Sr2AgZnN in P21/m; ML-DFT (r2SCAN); phonon-limited resistivity at 300 K 39.6 μΩ cm
HfNb2C2 (hafnium niobium carbide) in P-3m1, No. 164, Hf_C–C_Hf double antisite, charge: 0; ML-DFT (r2SCAN); energy to exchange two nearby atoms 9.28 eV
Zr4H6CoN8 in P21/c, No. 14; ML-r²SCAN+rVV10; mean electron effective mass 2.34 m_e
SnAl3 in P-3m1, (01-11) surface; ML-DFT (r2SCAN); work function 4.09 eV
YSc4N5 in P-1, neutral N vacancy, N-rich; ML-DFT (r2SCAN); formation energy 2.87 eV
TlUCl3 (thallium uranium chloride) in P63/mmc, No. 194, (10-10) slab; ML-r²SCAN+rVV10; ionization energy 3.90 eV
amorphous BO0.69N0.54; ML-r²SCAN+rVV10 (remark: a learned potential made the glass); formation energy -1.75 eV/atom
TaO(AsO4) in P4/n, No. 85, H_{i} center; ML-hybrid DFT (HSE06) (remark: further charges may be stable); transition level above valence band (+1/0) 4.35 eV
CaZr0.5Sn0.5O3/lead metastannate heterojunction, (001) orientation, at the in-plane lattice constant of BaTiO3; an ML model of a dielectric-dependent hybrid+SOC (remark: this method failed a lab check); hole barrier from the first layer into the second -1.16 eV
ScZr6Ti2 in C2/c; ML-DFT (r2SCAN); estimated band gap 0.00 eV
SrPd2Ge2 (strontium palladium germanide) in I4/mmm, No. 139; ML-r²SCAN+rVV10; shear modulus 34.8 GPa
Ba3Ga5Cu3Ag6 in Fmm2; ML-r²SCAN+rVV10; formation energy -0.21 eV/atom